ML-DFT (r2SCAN) gives Nb2Mo2S3 (Pmma) a phonon-limited resistivity at 300 K of 82 μΩ cm.
ML-DFT (r2SCAN) gives Mn2Fe2SnGe (P-62m) a phonon-limited resistivity at 300 K of 40.3 μΩ cm.